At the ML model of a dielectric-dependent hybrid+SOC level, a β-(InxGa1−x)2O3 (x = 0.25)/β-Al1.25In0.25Ga0.5O3 heterostructure, (−201) orientation, at the in-plane lattice constant of β-Al0.25In0.25Ga1.5O3 (remark: this method failed a lab check) shows a VBM of β-In0.5Ga1.5O3 relative to β-Al1.25In0.25Ga0.5O3 of 0.44 eV. At the ML model of a dielectric-dependent hybrid+SOC level, a KNbxSb1−xO3 (x = 0.5)/BaxPb1−xHfO3 (x = 0.5) heterostructure, (001) orientation, at the in-plane lattice constant of KTaO3 (remark: this method failed a lab check) shows a VBM of KNb0.5Sb0.5O3 relative to Ba0.5Pb0.5HfO3 of -0.96 eV. According to an ML model of a dielectric-dependent hybrid+SOC, SrZrO3/KTaO3 on La0.5Y0.5ScO3(001) (remark: this method failed a lab check) has a VBM of SrZrO3 relative to KTaO3 of -0.33 eV. According to an ML model of a dielectric-dependent hybrid+SOC, a PbZrxGe1−xO3 (x = 0.75)/strontium zirconate heterostructure, (001) orientation, at the in-plane lattice constant of YSc0.25In0.75O3 (remark: this method failed a lab check) has a VBM of PbZr0.75Ge0.25O3 relative to SrZrO3 of 1.22 eV. At the ML model of a dielectric-dependent hybrid+SOC level, a lanthanum aluminate/calcium zirconate heterostructure, (001) orientation, at the in-plane lattice constant of SrTiO3 (remark: this method failed a lab check) shows a VBM of LaAlO3 relative to CaZrO3 of 0.42 eV. At the ML model of a dielectric-dependent hybrid+SOC level, a LaxBi1−xScO3 (x = 0.5)/SrxPb1−xSnO3 (x = 0.5) heterostructure, (001) orientation, at the in-plane lattice constant of SrTiO3 (remark: this method failed a lab check) shows a VBM of La0.5Bi0.5ScO3 relative to Sr0.5Pb0.5SnO3 of 0.41 eV. At the ML model of a dielectric-dependent hybrid+SOC level, SrSnO3/K0.5Ag0.5NbO3 on SrTiO3(001) (remark: this method failed a lab check) shows a VBM of SrSnO3 relative to K0.5Ag0.5NbO3 of -1.17 eV. At the ML model of a dielectric-dependent hybrid+SOC level, a potassium tantalate/LaxBi1−xScO3 (x = 0.5) heterostructure, (001) orientation, at the in-plane lattice constant of Ba0.5Pb0.5SnO3 (remark: this method failed a lab check) shows a VBM of KTaO3 relative to La0.5Bi0.5ScO3 of -0.55 eV. According to an ML model of a dielectric-dependent hybrid+SOC, a potassium niobate/KTaxSb1−xO3 (x = 0.5) heterostructure, (001) orientation, at the in-plane lattice constant of Ba0.5Pb0.5Zr0.5Ge0.5O3 (remark: this method failed a lab check) has a VBM of KNbO3 relative to KTa0.5Sb0.5O3 of 0.58 eV. At the ML model of a dielectric-dependent hybrid+SOC level, a β-(InxGa1−x)2O3 (x = 0.125)/β-(AlxGa1−x)2O3 (x = 0.375) heterostructure, (001) orientation, at the in-plane lattice constant of β-Al0.25Ga1.75O3 (remark: this method failed a lab check) shows a VBM of β-In0.25Ga1.75O3 relative to β-Al0.75Ga1.25O3 of 0.06 eV. According to an ML model of a dielectric-dependent hybrid+SOC, a β-Al1.25In0.25Ga0.5O3/β-(AlxGa1−x)2O3 (x = 0.375) heterostructure, (010) orientation, at the in-plane lattice constant of β-In0.25Ga1.75O3 (remark: this method failed a lab check) has a VBM of β-Al1.25In0.25Ga0.5O3 relative to β-Al0.75Ga1.25O3 of -0.17 eV. According to an ML model of a dielectric-dependent hybrid+SOC, SrZrO3/PbSnO3 on La0.5Bi0.5InO3(001) (remark: this method failed a lab check) has a VBM of SrZrO3 relative to PbSnO3 of -0.94 eV. At the ML model of a dielectric-dependent hybrid+SOC level, a lead zirconate/bismuth scandate heterostructure, (001) orientation, at the in-plane lattice constant of LaInO3 (remark: this method failed a lab check) shows a VBM of PbZrO3 relative to BiScO3 of 0.15 eV. According to an ML model of a dielectric-dependent hybrid+SOC, a Ba0.5Sr0.5Hf0.5Sn0.5O3/BaxSr1−xZrO3 (x = 0.5) heterostructure, (001) orientation, at the in-plane lattice constant of Sr0.5Ca0.5Hf0.25Sn0.75O3 (remark: this method failed a lab check) has a VBM of Ba0.5Sr0.5Hf0.5Sn0.5O3 relative to Ba0.5Sr0.5ZrO3 of -0.15 eV. At the ML model of a dielectric-dependent hybrid+SOC level, a SrxPb1−xHfO3 (x = 0.5)/calcium stannate heterostructure, (001) orientation, at the in-plane lattice constant of PbZr0.75Sn0.25O3 (remark: this method failed a lab check) shows a VBM of Sr0.5Pb0.5HfO3 relative to CaSnO3 of 1.38 eV. According to an ML model of a dielectric-dependent hybrid+SOC, LaGa0.75Sc0.25O3/NaTa0.5Nb0.5O3 on PrScO3(001) (remark: this method failed a lab check) has a VBM of LaGa0.75Sc0.25O3 relative to NaTa0.5Nb0.5O3 of -0.13 eV. At the ML model of a dielectric-dependent hybrid+SOC level, β-Ga2O3/β-Al0.25Ga1.75O3 on β-Al0.75In0.25GaO3(001) (remark: this method failed a lab check) shows a VBM of β-Ga2O3 relative to β-Al0.25Ga1.75O3 of -0.01 eV. According to an ML model of a dielectric-dependent hybrid+SOC, SrHfO3/KNbO3 on PrScO3(001) (remark: this method failed a lab check) has a VBM of SrHfO3 relative to KNbO3 of -0.55 eV. At the ML model of a dielectric-dependent hybrid+SOC level, LaScO3/BaSn0.25Ge0.75O3 on BiLuO3(001) (remark: this method failed a lab check) shows a VBM of LaScO3 relative to BaSn0.25Ge0.75O3 of -0.05 eV. According to an ML model of a dielectric-dependent hybrid+SOC, BaSnO3/Ca0.5Pb0.5Sn0.25Ti0.75O3 on La0.5Y0.5Al0.5Lu0.5O3(001) (remark: this method failed a lab check) has a VBM of BaSnO3 relative to Ca0.5Pb0.5Sn0.25Ti0.75O3 of -1.80 eV. According to an ML model of a dielectric-dependent hybrid+SOC, a calcium stannate/LaxY1−xScO3 (x = 0.5) heterostructure, (001) orientation, at the in-plane lattice constant of KSbO3 (remark: this method failed a lab check) has a VBM of CaSnO3 relative to La0.5Y0.5ScO3 of -0.85 eV. At the ML model of a dielectric-dependent hybrid+SOC level, a β-(InxGa1−x)2O3 (x = 0.25)/β-Al0.25In0.25Ga1.5O3 heterostructure, (010) orientation, at the in-plane lattice constant of β-Al0.75Ga1.25O3 (remark: this method failed a lab check) shows a VBM of β-In0.5Ga1.5O3 relative to β-Al0.25In0.25Ga1.5O3 of 0.05 eV. According to an ML model of a dielectric-dependent hybrid+SOC, a Ba0.5Pb0.5Zr0.25Hf0.75O3/LaGaxSc1−xO3 (x = 0.5) heterostructure, (001) orientation, at the in-plane lattice constant of SrHfO3 (remark: this method failed a lab check) has a VBM of Ba0.5Pb0.5Zr0.25Hf0.75O3 relative to LaGa0.5Sc0.5O3 of 0.42 eV. According to an ML model of a dielectric-dependent hybrid+SOC, a strontium hafnate/silver niobate heterostructure, (001) orientation, at the in-plane lattice constant of K0.5Ag0.5TaO3 (remark: this method failed a lab check) has a VBM of SrHfO3 relative to AgNbO3 of -1.22 eV. According to an ML model of a dielectric-dependent hybrid+SOC, a β-(InxGa1−x)2O3 (x = 0.125)/β-(AlxGa1−x)2O3 (x = 0.375) heterostructure, (001) orientation, at the in-plane lattice constant of β-Al1.25Ga0.75O3 (remark: this method failed a lab check) has a VBM of β-In0.25Ga1.75O3 relative to β-Al0.75Ga1.25O3 of 0.13 eV. At the ML model of a dielectric-dependent hybrid+SOC level, a Sr0.5Pb0.5Zr0.75Ti0.25O3/LaxBi1−xGaO3 (x = 0.5) heterostructure, (001) orientation, at the in-plane lattice constant of Sr0.5Pb0.5Zr0.75Ti0.25O3 (remark: this method failed a lab check) shows a VBM of Sr0.5Pb0.5Zr0.75Ti0.25O3 relative to La0.5Bi0.5GaO3 of 0.27 eV. At the ML model of a dielectric-dependent hybrid+SOC level, KSbO3/LaAlO3 on NdGaO3(001) (remark: this method failed a lab check) shows a VBM of KSbO3 relative to LaAlO3 of -0.57 eV. According to an ML model of a dielectric-dependent hybrid+SOC, a BiAlxSc1−xO3 (x = 0.75)/yttrium orthoaluminate heterostructure, (001) orientation, at the in-plane lattice constant of LaScO3 (remark: this method failed a lab check) has a VBM of BiAl0.75Sc0.25O3 relative to YAlO3 of 0.76 eV. According to an ML model of a dielectric-dependent hybrid+SOC, a NaTaxNb1−xO3 (x = 0.25)/K0.5Na0.5Ta0.5Nb0.5O3 heterostructure, (001) orientation, at the in-plane lattice constant of KTa0.25Nb0.75O3 (remark: this method failed a lab check) has a VBM of NaTa0.25Nb0.75O3 relative to K0.5Na0.5Ta0.5Nb0.5O3 of 0.07 eV. At the ML model of a dielectric-dependent hybrid+SOC level, a KxAg1−xNbO3 (x = 0.5)/BaxPb1−xTiO3 (x = 0.5) heterostructure, (001) orientation, at the in-plane lattice constant of K0.5Na0.5NbO3 (remark: this method failed a lab check) shows a VBM of K0.5Ag0.5NbO3 relative to Ba0.5Pb0.5TiO3 of -0.55 eV. According to an ML model of a dielectric-dependent hybrid+SOC, AgNbO3/KTa0.25Nb0.75O3 on Sr0.5Pb0.5Hf0.25Ti0.75O3(001) (remark: this method failed a lab check) has a VBM of AgNbO3 relative to KTa0.25Nb0.75O3 of 0.74 eV. According to an ML model of a dielectric-dependent hybrid+SOC, a LaxBi1−xLuO3 (x = 0.5)/lead metastannate heterostructure, (001) orientation, at the in-plane lattice constant of BaSnO3 (remark: this method failed a lab check) has a VBM of La0.5Bi0.5LuO3 relative to PbSnO3 of 0.42 eV.